Estimates, from a fitted model

For each compound: ML-estimated room-temperature thermal conductivity [W/(m K)]; ML-estimated bulk modulus [GPa]
BaBe₂As₂: 4.2 62
Pb₂InGaO₅: 1.9 89
RbNdEuO₃: 2.0 74
BaFe₂Re₃Te₃Se₇: 1.2 37.0
NaY₂AgSe₄: 1.2 51
Ag₈GeO₆: 1.0 83
Zn0.85Mg0.15Sb: 2.3 52
SmSiRhO5: 3.6 149
Ba₃ZnRh₂O₉: 1.6 124
O0.64Br0.36: 2.6 16.1
Mn3Sn2Sb6: 6.8 52
Mo₀.₈₈Ta₀.₁₂Se₂: 13 48.4
Ca₅SiCl₆O₄: 1.7 50.0
Cs4CdCr2Cl12: 0.59 18.8
Ca₅Al₂Sn₆: 11 47.5
K₃Pt₃P₄: 5.4 51
Ba₀.₄₈La₀.₀₀₁F₂.₅₂: 1.1 24.1
Ca₀.₉Sr₀.₁F₂: 5.2 81
Tl0.5In1.5O3: 6.8 172
YbCd₂Bi₂: 2.0 43.5
RbTaSi3O9 (space group P-6c2): 2.5 81
Fe₂Si₂O₇ (space group C2/m, No. 12): 7.3 148
Er2Yb2Y2Si6O21: 4.1 150
Na₂SiSnO₇: 2.8 59
Ba₀.₈Cu₀.₂F₂ (space group Fm-3m, No. 225): 1.7 58
Ca₂Sb₇Ir₁₂: 6.9 184
Ta₂PtSe₆: 5.3 46.9
Ta₂Cu₂SO₁₀: 2.5 79
Tb₂MgSe₄: 2.2 60
K₃Ti₄Ga₂ClO₁₆: 1.5 74
KLaC2O6 (space group Pm-3m): 1.7 56
AsFMnS₃Sr: 1.1 38.9